Properties predicted by machine learning for materials that may not exist:

When amorphous Sb$_{95}$Ga$_5$ is calculated with ML-r2SCAN+rVV10 (remark: a learned potential made the glass), the elastic modulus is 32.6 GPa.
We ran ML-r²SCAN on crystalline V3AlN4 on amorphous HfO2 (remark: a learned potential made the glass; this method failed a lab check) and found that its effective workfunction Φ$_{eff}$ is 3.83 eV.
We ran an ML model of a dielectric-dependent hybrid + spin-orbit coupling on the β-In$_{0.5}$Al$_{0.5}$GaO$_3$/β-Ga$_{1.5}$In$_{0.5}$O$_3$ heterojunction on β-Al$_{0.75}$In$_{0.25}$GaO$_3$(010) (remark: this method failed a lab check) and found that its E$_c$(second layer) - E$_c$(first layer) is -0.38 eV.
We ran ML-r2SCAN+rVV10 on CdAl$_3$Sb$_5$ (P3m1) and found that its predicted electronic band gap is 0.13 eV.
We ran ML-HSE06 on C$_2$Hf$_2$O$_7$ (Cmc2$_1$) and found that its predicted electronic band gap is 5.10 eV.
We ran ML-r2SCAN+rVV10 on Fr$_4$NpPa$_3$Cu$_4$Se$_{12}$ (R3) and found that its predicted electronic band gap is 0.58 eV.
When interstitial H in CuPt2S4 (P2/m) is calculated with ML-HSE06 (remark: further charges may be stable), the (+1/0) CTL above the VBM is 0.90 eV.
We ran ML-r2SCAN+rVV10 on PdTeO$_3$ in bilayer form (remark: this method failed a lab check) and found that its energy per unit area required to separate the layers is 0.564 J m-2.